formula; symmetry; theory; ordinary index no at 589 nm (E ⊥ c)
GeVO4; I41md; ML-r2SCAN+U shifted to the HSE06 gap; 2.39
RaGa2As2O7; R32, rhombohedral; ML-r2SCAN shifted to the HSE06 gap; 1.79
ordered K0.25Rb0.75LiRuCl6; P-31c, trigonal; ML-r2SCAN+rVV10 shifted to the HSE06 gap; 2.00
ordered Cs0.5Rb0.5TlCl4; I-4, tetragonal; ML-r2SCAN+rVV10 shifted to the HSE06 gap; 1.80
Rb3Ce3US8; R-3m, rhombohedral; ML-r2SCAN+rVV10 shifted to the HSE06 gap; 2.20
Sr2TeBr2; R-3m, rhombohedral; ML-r2SCAN+rVV10 shifted to the HSE06 gap; 2.06
Na2MgPbCl6; R3, rhombohedral; ML-r2SCAN shifted to the HSE06 gap+SOC; 1.85
SrSb2O6; P-31m; ML-r2SCAN shifted to the HSE06 gap; 1.82
ordered LiGa0.5Al0.5Se2; I-4, tetragonal; ML-r2SCAN shifted to the HSE06 gap; 2.36
KGa2AsH2I2; P-3m1, trigonal; ML-r2SCAN shifted to the HSE06 gap; 2.49
Rb2TcBrH5; P-3, trigonal; ML-r2SCAN+rVV10 shifted to the HSE06 gap; 1.83
nickel metaphosphate; P63/mmc, hexagonal; ML-r2SCAN shifted to the HSE06 gap; 1.62
ScFeWO6; P-31c, trigonal; ML-r2SCAN+U shifted to the HSE06 gap; 2.42
Zn2MnO4; P31c, trigonal; ML-r2SCAN+U shifted to the HSE06 gap; 2.43
Cs3K2GaMo4O16; I-42d, tetragonal; ML-r2SCAN shifted to the HSE06 gap; 1.79
HgAl4As4S; R3m, rhombohedral; ML-r2SCAN shifted to the HSE06 gap; 3.15
PbPd2O3; I41/amd, tetragonal; ML-r2SCAN shifted to the HSE06 gap; 3.32
NaSrP; P-62m; ML-r2SCAN+rVV10 shifted to the HSE06 gap; 2.99
Ca2OTe; P4/nmm, tetragonal; ML-r2SCAN shifted to the HSE06 gap; 2.36
ordered Cs0.5K0.5GaBr4; P-3, trigonal; ML-r2SCAN+rVV10 shifted to the HSE06 gap; 1.79
ordered Cs1.5Rb0.5CdBr4; P-3m1, trigonal; ML-r2SCAN+rVV10 shifted to the HSE06 gap; 1.71
Rb2SeF6; P-3m1, trigonal; ML-r2SCAN shifted to the HSE06 gap; 1.66
Ba8SnGeAs4OF6; I4/mmm, tetragonal; ML-r2SCAN+rVV10 shifted to the HSE06 gap; 3.10
KNaGeF6; P-421c, tetragonal; ML-r2SCAN shifted to the HSE06 gap; 1.38
SrMgZn2O6; I-42m, tetragonal; ML-r2SCAN+U shifted to the HSE06 gap; 1.81
Nd3FeGaS7; P63, hexagonal; ML-r2SCAN shifted to the HSE06 gap; 2.50
ordered Rb0.5Na0.5PbAs; P3m1, trigonal; ML-r2SCAN+rVV10 shifted to the HSE06 gap; 4.47
Cu2Ni2O5Br2; P-4, tetragonal; ML-r2SCAN shifted to the HSE06 gap; 3.06
Na2O; R-3m; ML-r2SCAN+rVV10 shifted to the HSE06 gap; 1.73
Na2AgCl4; P4/mmm, tetragonal; ML-r2SCAN+rVV10 shifted to the HSE06 gap; 1.90
SrN2Au2O9; I4/mmm, tetragonal; ML-r2SCAN shifted to the HSE06 gap+SOC; 1.98
RbAgF6; R-3m; ML-r2SCAN shifted to the HSE06 gap; 1.90